These calculated values have been blurred a little, so none is exact.

Approximate r2SCAN predicts the solute-vacancy binding energy (positive if they attract) for migration of the Zr_Cu–Vac_Cu pair in fcc copper to be 0.31 eV.
If approximate r2SCAN is used for migration of the Si_Ag–Vac_Ag pair in fcc silver, the resulting solute-vacancy binding energy (positive if they attract) is about 0.2 eV.
If you need the solute-vacancy binding energy (positive if they attract) for migration of the Al_Cu–Vac_Cu pair in fcc copper, approximate r2SCAN gives about 0.1 eV.
Note on migration of the Ti_Pt–Vac_Pt pair in fcc platinum (remark: The lowest form has the vacancy as far from the guest as the definition allows, so they may repel, and be kept together only by the definition): solute-vacancy binding energy (positive if they attract) with approximate r2SCAN is -0.1 eV.
The solute-vacancy binding energy (positive if they attract) for Zn migration by the vacancy mechanism in Ag (Fm-3m, fcc, on Ag's site, paired with a vacancy of Ag), according to approximate r2SCAN, is about 0.0 eV.
Property: solute-vacancy binding energy (positive if they attract); system: migration of the Sn_Rh–Vac_Rh pair in fcc rhodium metal; approximate r2SCAN value: 0.4 eV.
The approximate r2SCAN functional places the solute-vacancy binding energy (positive if they attract) for migration of the Re_Mo–Vac_Mo pair in bcc molybdenum at about 0.23 eV.
The approximate r2SCAN data give the solute-vacancy binding energy (positive if they attract) for migration of the Ti_Rh–Vac_Rh pair in fcc rhodium metal as -0.06 eV.
The approximate r2SCAN solute-vacancy binding energy (positive if they attract) for Zr migration by the vacancy mechanism in Al (Fm-3m, fcc, on Al's site, paired with a vacancy of Al) is 0.17 eV.
